A fitted model's guesses for possibly hypothetical materials.

- La₂Zn₇Cu₃GeO₁₅ (space group C2/c), (111̄) slab: ML-DFT-r2SCAN E_surf 1.1 J m⁻²
- Cs₃Cu₃As₂ (space group R3̄m), (101̄4) slab: ML-r2SCAN+rVV10 E_surf 0.4 J m⁻²
- ScTi₃S₆ (space group P1̄), (011) slab: ML-DFT (LDA) E_surf 0.6 J m⁻²
- FePdTeO₆ (space group P4₂nm), (110) slab: ML-DFT-r2SCAN E_surf 0.9 J m⁻²
- MnB (space group Cmcm), (010) surface: ML-DFT-PBEsol E_surf 3.0 J m⁻²
- RbGa₃O₅ (space group C2/m), (102̄) slab: ML-r2SCAN+rVV10 E_surf 1.1 J m⁻²
- MgZn₁₅Si₁₆As₈P₂₄ (space group P1), (11̄0) slab: ML-DFT-r2SCAN E_surf 0.9 J m⁻²
- Mn₂O (space group P4/nmm), (001) slab: ML-r2SCAN+rVV10 E_surf 1.0 J m⁻²